* Cs$_2$Zn$_2$SnB$_4$O$_{10}$ (P2$_1$2$_1$2$_1$): ML-DFT (r2SCAN) maximum thickness-shear electromechanical coupling coefficient k² 1.0 %